Task: estimate the ML-r2SCAN+rVV10 with HSE06 band edges result for a ScAlN2(010) [Pmc21] [wurtzite (10-10)]/cadmium sulfide (111)B [F-43m] stack, lattice match 3.
Answer: valence offset (film less substrate) 0.32 eV